ML estimates for real and hypothetical materials

- a-Al$_{0.74}$Si$_{0.17}$Ti$_{0.09}$O$_{x}$: ML-r²SCAN with HSE06's shift (remark: a learned potential made the glass; this method failed a lab check) predicted Tauc gap 4.4 eV